Estimated by a model fitted to DFT

compound & functional & remark & result \\
\hline
hexagonal Co (10-11) with a body-centered cubic Nb (110) overlayer & ML-predicted r2SCAN+rVV10 & - & work of separation per unit area 4.68 J/m² \\
hexagonal BaAg5 (10-10) with a hexagonal Co (0001) overlayer & ML-predicted r2SCAN+rVV10 & - & work of separation per unit area 2.09 J/m² \\
413 MAX phase AlTi4N3 (0001) with a tetragonal TiGa3 (001) overlayer & ML-predicted r2SCAN+rVV10 & - & work of separation per unit area 4.52 J/m² \\
P4/nmm InBi(001) on Fm-3m ScSe(100) & ML-predicted r2SCAN+rVV10 & - & work of separation per unit area 0.52 J/m² \\
tetragonal BaSrTi2O6 (110) [perovskite (100)] with a tetragonal BaTiO3 (100) overlayer & ML-predicted r2SCAN+rVV10 & - & work of separation per unit area 2.74 J/m² \\
orthorhombic YCuS2 (100) with a fcc Cu (110) overlayer & ML-predicted r2SCAN+rVV10 & this method failed a lab check: work of separation & work of separation per unit area 1.15 J/m² \\
cubic Sr3SnO (110) with a CsCl-type TbMg (110) overlayer & ML-predicted r2SCAN+rVV10 & - & work of separation per unit area 0.99 J/m² \\
Fm-3m ThSe(100) on P3121 BaZnO2(01-12) & ML-predicted r2SCAN+rVV10 & this method failed a lab check: work of separation & work of separation per unit area 1.66 J/m² \\
tetragonal SrNb4O6 (001) with an orthorhombic Nb2C (201) overlayer & ML-predicted r2SCAN+rVV10 & - & work of separation per unit area 2.5 J/m² \\
chalcopyrite CaGeN2 (001) with a Cu3Au-type NbIr3 (100) overlayer & ML-predicted r2SCAN+rVV10 & this method failed a lab check: work of separation & work of separation per unit area 3.76 J/m² \\
hexagonal MoS2 (0001) with a cubic BaSnO3 (110) overlayer & ML-predicted r2SCAN+rVV10 & - & work of separation per unit area 0.4 J/m² \\
Imma BaAg2(011) on P4/mmm TaRu(101) & ML-predicted r2SCAN+rVV10 & - & work of separation per unit area 2.07 J/m² \\
tetragonal PdHg (101) with a rutile-type IrO2 (100) overlayer & ML-predicted r2SCAN+rVV10 & - & work of separation per unit area 1.44 J/m² \\
rhombohedral Bi2Te2Se (0001) with a cubic PbF2 (111) overlayer & ML-predicted r2SCAN+rVV10 & - & work of separation per unit area 0.32 J/m² \\
Fm-3m YH2(110) on P6/mmm ScB2(11-20) & ML-predicted r2SCAN+rVV10 & - & work of separation per unit area 2.91 J/m² \\
La(001) on Mo-ended SrMoO3(001) (cubic perovskite structure) & ML-predicted r2SCAN+rVV10 & this method has passed no lab check, and failed one on pairs that react & interface separation energy 2.27 J/m² \\
SnSe (100) (Pnma) with a rhombohedral Sr2NI (10-14) overlayer & ML-predicted r2SCAN+rVV10 & - & work of separation per unit area 0.74 J/m² \\
layered hexagonal MgMoN2 (0001) with a hexagonal WC (10-10) overlayer & ML-predicted r2SCAN+rVV10 & this method failed a lab check: work of separation & work of separation per unit area 2.62 J/m² \\
hexagonal PbI2 (0001) with a trigonal Mg3Sb2 (10-11) overlayer & ML-predicted r2SCAN+rVV10 & - & work of separation per unit area 0.25 J/m² \\
Fm-3m Cu(110) on R-3m KPrS2(10-14) & ML-predicted r2SCAN+rVV10 & this method failed a lab check: work of separation & work of separation per unit area 0.99 J/m² \\
Na(110) on MoC(10−11) (tungsten carbide structure) & ML-predicted r2SCAN+rVV10 & this method has passed no lab check, and failed one on pairs that react & interface separation energy 1.32 J/m² \\
hexagonal Be (0001) with a body-centered cubic W (100) overlayer & ML-predicted r2SCAN+rVV10 & - & work of separation per unit area 4.46 J/m² \\
tetragonal TaRu (101) with an orthorhombic Zr3AlN (021) overlayer & ML-predicted r2SCAN+rVV10 & - & work of separation per unit area 4.17 J/m² \\
hexagonal SrCuAs (0001) with a face-centered cubic Th (100) overlayer & ML-predicted r2SCAN+rVV10 & this method failed a lab check: work of separation & work of separation per unit area 1.06 J/m² \\
hexagonal Na3As (10-10) with an inverse perovskite Ti3InN (111) overlayer & ML-predicted r2SCAN+rVV10 & this method failed a lab check: work of separation & work of separation per unit area 1.05 J/m² \\
Fd-3m Si(100) on Ibam SiS2(010) & ML-predicted r2SCAN+rVV10 & - & work of separation per unit area 0.26 J/m² \\
Ir (001) coating on TaN (001) (rock salt type) & ML-predicted r2SCAN+rVV10 & this method has passed no lab check, and failed one on pairs that react & interface separation energy 4.94 J/m² \\
Ru (0001) coating on Ti-terminated 312 MAX-structured Ti3AlC2 (0001) & ML-predicted r2SCAN+rVV10 & this method has passed no lab check, and failed one on pairs that react & interface separation energy 5.51 J/m² \\
orthorhombic ZnCl2 (110) with an orthorhombic ZnSiN2 (100) overlayer & ML-predicted r2SCAN+rVV10 & - & work of separation per unit area 1.15 J/m² \\
cubic Laves phase MgCu2 (111) with a cubic FeNi3 (111) overlayer & ML-predicted r2SCAN+rVV10 & - & work of separation per unit area 3.82 J/m² \\
cubic TbHg (110) with a tetragonal TiAl (001) overlayer & ML-predicted r2SCAN+rVV10 & - & work of separation per unit area 3.07 J/m² \\
I4/mcm W5Si3(110) on P3121 GeO2(10-11) & ML-predicted r2SCAN+rVV10 & this method failed a lab check: work of separation & work of separation per unit area 2.49 J/m² \\